Machine-learning estimates, not calculations

Task: estimate the ML-predicted r2SCAN+rVV10 result for P63/mmc Pt2B(10-10) on Pmmn Ag3Sn(100).
Answer: W_sep 2.3 J/m²

Task: estimate the ML-predicted r2SCAN+rVV10 result for P6/mmm LaZn5(11-21) on Pm-3m LaSn3(100).
Answer: W_sep 2 J/m²

Q: What does ML-predicted r2SCAN+rVV10 give for P6/mmm SrAg5(0001) on P4132 Mo3Al2C(100)?
A: The W_sep is 2.4 J/m².

Task: estimate the ML-predicted r2SCAN+rVV10 result for TaAs(103) on PaAs2(001).
Answer: W_sep 1.1 J/m²

Q: What does ML-predicted r2SCAN+rVV10 give for Al(111) on YF3(010) (β-YF3 structure) (remark: this method failed a lab check: a work of adhesion's change between two substrates)?
A: The W_sep is 0.3 J/m².

Q: What does ML-predicted r2SCAN+rVV10 give for Ta(111) on KZnF3(100) (remark: this method failed a lab check: work of separation)?
A: The W_sep is 2.5 J/m².

Q: What does ML-predicted r2SCAN+rVV10 give for GaAs(110) on RuSb2(110)?
A: The W_sep is 0.7 J/m².

Task: estimate the ML-predicted r2SCAN+rVV10 result for a CoAl(110)/CaMoO4(112) (scheelite type) stack (remark: this method failed a lab check: a work of adhesion's change between two substrates).
Answer: W_sep 0.8 J/m²

Task: estimate the ML-predicted r2SCAN+rVV10 result for Bi2Se3(0001) on LuVO4(100).
Answer: W_sep 0.3 J/m²

Task: estimate the ML-predicted r2SCAN+rVV10 result for NbAu2(10-10) on TiH2(101).
Answer: W_sep 3.5 J/m²

Task: estimate the ML-predicted r2SCAN+rVV10 result for TmTl(110) on Nb6C5(11-1).
Answer: W_sep 2.9 J/m²

Q: What does ML-predicted r2SCAN+rVV10 give for MoO3(100) on CuAlSe2(110)?
A: The W_sep is 0.7 J/m².

Q: What does ML-predicted r2SCAN+rVV10 give for BaSnO3(110) on AlInAs2(100) [zincblende (110)]?
A: The W_sep is 1.9 J/m².

Task: estimate the ML-predicted r2SCAN+rVV10 result for P6/mmm BaAg5(0001) on Pm-3m SrMg(111).
Answer: W_sep 1.9 J/m²

Q: What does ML-predicted r2SCAN+rVV10 give for ErMg(110) on Cs(110)?
A: The W_sep is 0.6 J/m².

Q: What does ML-predicted r2SCAN+rVV10 give for ThNi2(10-10) on LaH2(110)?
A: The W_sep is 2.9 J/m².

Q: What does ML-predicted r2SCAN+rVV10 give for Ru(10-11) on Rh(111)?
A: The W_sep is 5.5 J/m².

Q: What does ML-predicted r2SCAN+rVV10 give for ScNi2(111) on HgIn(10-14)?
A: The W_sep is 2.5 J/m².

Task: estimate the ML-predicted r2SCAN+rVV10 result for NiTe2(0001) on YSi(111).
Answer: W_sep 1.3 J/m²

Q: What does ML-predicted r2SCAN+rVV10 give for a Ce(001)/C(111) (diamond structure) stack (remark: this method failed its lab check)?
A: The W_sep is 2.1 J/m².

Task: estimate the ML-predicted r2SCAN+rVV10 result for LaCuO2(01-12) on CrBr3(0001).
Answer: W_sep 0.4 J/m²

Task: estimate the ML-predicted r2SCAN+rVV10 result for ZnAl2S4(100) on SrO(100).
Answer: W_sep 0.7 J/m²

Task: estimate the ML-predicted r2SCAN+rVV10 result for Ir(110) on AlGaAs2(112) [zincblende (110)] (remark: this method failed a lab check: work of separation).
Answer: W_sep 3.2 J/m²

Task: estimate the ML-predicted r2SCAN+rVV10 result for Pnma Pt2Ge3(100) on Fm-3m SnTe(110) (remark: this method failed a lab check: work of separation).
Answer: W_sep 1.4 J/m²

Q: What does ML-predicted r2SCAN+rVV10 give for MgI2(01-11) on La2O2S(01-11)?
A: The W_sep is 1 J/m².

Q: What does ML-predicted r2SCAN+rVV10 give for a Pb(111)/ZnGa2O4(001) (spinel type) stack (remark: this method failed a lab check: a work of adhesion's change between two substrates)?
A: The W_sep is 0.8 J/m².

Q: What does ML-predicted r2SCAN+rVV10 give for Fm-3m BaO(100) on I-42d MgGeP2(001)?
A: The W_sep is 1.5 J/m².

Task: estimate the ML-predicted r2SCAN+rVV10 result for Hf5Ge3(10-10) on Hf(10-11).
Answer: W_sep 3.7 J/m²

Task: estimate the ML-predicted r2SCAN+rVV10 result for Pd3Sn(110) on Pt5Se4(001).
Answer: W_sep 1.9 J/m²

Q: What does ML-predicted r2SCAN+rVV10 give for YSi(001) on PbClF(001) (remark: this method failed a lab check: work of separation)?
A: The W_sep is 0.9 J/m².

Q: What does ML-predicted r2SCAN+rVV10 give for VB2(10-11) on tetragonal BaTiO3(110) (remark: this method failed a lab check: work of separation)?
A: The W_sep is 1.3 J/m².

Q: What does ML-predicted r2SCAN+rVV10 give for SmSF(001) on Cu2HgSiTe4(001)?
A: The W_sep is 0.4 J/m².